Estimates, from a fitted model

Columns: ML-estimated lattice constant [Å]; ML-estimated shear modulus [GPa]; ML-estimated melting point [K]
LiYP2Ag2 (P-3m1), 4.646, 45.7, 1400
Ga3Br8 (R-3m), 6.92, 5.2, 400
LaNaO2 (I41/amd), 4.694, 42.5, 2100
KAgAs2C2 (P-31c), 6.69, 9.2, 690
LuCr6As6 (P6/mmm), 6.093, 61, 1600
Pd2ZnSb (Fm-3m), 6.37, 25.3, 1200
Ag3SmBi2 (P-3m1), 4.985, 20.9, 1100
RbAlFeF6 (Fd-3m), 9.25, 31.7, 1200
Ho3Sc1.98Cr0.02Ga3O12 (Ia-3d), 12.49, 82, 2200
PbTm3O (Pm-3m), 4.663, 50.0, 2000
ordered Sr0.2Ca0.8Se (I4/mmm), 5.646, 33.5, 2200
Cr5Si0.05P0.95Lu2 (I4/mcm), 7.59, 72, 1700
Ba8Re2W3Se24 (R-3m), 10.71, 12.6, 1300
SrGe2Ir2 (I4/mmm), 4.188, 67, 1900
Ce2PtTl (Fm-3m), 6.95, 22.2, 1500
Mn0.66Al0.34Si3 (Pm-3m), 5.074, 107, 1300
AgV2S4 (Fd-3m), 10.45, 23.6, 1400
SrIn (P4/mmm), 4.151, 16.1, 1100
Ce2S2.1Mn0.9Cu9P7 (P-6), 9.75, 47.3, 1300
Mo0.9Fe0.1 (Im-3m), 6.94, 114, 2400
Na2SnGe3O9 (P63/m), 8.21, 40.1, 1500
Sc2Ge2N (P4/mbm), 5.554, 73, 1700
Gd3Co13B2 (P6/mmm), 5.104, 65, 1600
NaSmO2 (Fm-3m), 4.537, 53, 2200